Output of a DFT surrogate for materials that may not exist (not calculations).

- TaAsO4 in Pna21: ML-DFT (r2SCAN) Debye temperature of the mean phonon frequency 697 K
- trigonal BaOsPtO6 in P312, no. 149: ML-DFT (r2SCAN) Debye temperature of the mean phonon frequency 667 K
- monoclinic Zr4Co4Si7 in C2/c, no. 15: ML-DFT (r2SCAN) Debye temperature of the mean phonon frequency 498 K
- monoclinic sodium hexatitanate in C2/m, no. 12: ML-DFT (r2SCAN) Debye temperature of the mean phonon frequency 712 K
- monoclinic ordered Ba0.75Sr0.25MgF4 in Cm, no. 8: ML-DFT (r2SCAN) Debye temperature of the mean phonon frequency 487 K
- Rb7U8Pa2Sb7O49 in P41: ML-DFT (r2SCAN) Debye temperature of the mean phonon frequency 617 K
- orthorhombic CsYHgS3 in Cmcm, no. 63: ML-r²SCAN+rVV10 Debye temperature of the mean phonon frequency 291 K
- SrMn2PdF12 in I4/m: ML-r²SCAN+U Debye temperature of the mean phonon frequency 548 K
- YPd2Si2 in I4/mmm: ML-DFT (r2SCAN) Debye temperature of the mean phonon frequency 381 K
- tetragonal ScMn2Si2 in I4/mmm, no. 139: ML-DFT (r2SCAN) Debye temperature of the mean phonon frequency 511 K
- Li5GaSe4 in P-1: ML-DFT (r2SCAN) Debye temperature of the mean phonon frequency 393 K
- rhombohedral AgMnGa4S8 in R3m, no. 160: ML-DFT (r2SCAN) Debye temperature of the mean phonon frequency 394 K
- SrCaZnSbP in P-1: ML-r²SCAN+rVV10 Debye temperature of the mean phonon frequency 286 K
- monoclinic Cd2(OH)3Cl in P2_1/m, no. 11: ML-r²SCAN+rVV10 Debye temperature of the mean phonon frequency 1390 K
- RbTaWO6 in Pnma: ML-DFT (r2SCAN) Debye temperature of the mean phonon frequency 670 K
- hexagonal gadolinium oxytelluride in P6_3/mmc, no. 194: ML-DFT (r2SCAN) Debye temperature of the mean phonon frequency 426 K
- monoclinic Sr3Ca2As4O7 in Cc, no. 9: ML-DFT (r2SCAN) Debye temperature of the mean phonon frequency 506 K
- Cs2SnBi2O6 in P-3m1: ML-DFT (r2SCAN) Debye temperature of the mean phonon frequency 486 K
- monoclinic Li2CdSnS4 in Pc, no. 7: ML-DFT (r2SCAN) Debye temperature of the mean phonon frequency 436 K
- cubic Ca12Cd17O29 in F-43m, no. 216: ML-DFT (r2SCAN) Debye temperature of the mean phonon frequency 513 K
- rhombohedral K3AsSe4 in R3c, no. 161: ML-r²SCAN+rVV10 Debye temperature of the mean phonon frequency 241 K
- CdMgSe2 in Pmc21: ML-DFT (r2SCAN) Debye temperature of the mean phonon frequency 299 K
- tetragonal TlBa2Cr2F11 in I4/mmm, no. 139: ML-r²SCAN+U Debye temperature of the mean phonon frequency 467 K
- trigonal Sr3TeS2 in P-3m1, no. 164: ML-r²SCAN+rVV10 Debye temperature of the mean phonon frequency 264 K